Estimates for ideal, clean interfaces

We ran ML-predicted r2SCAN+rVV10 on a film of PbTe (100) (Fm-3m) on AlInN2 (010) (Pmc2_1) [wurtzite (10-10)] and found that its work per unit area to separate the interface into two free surfaces is 0.97 J m-2.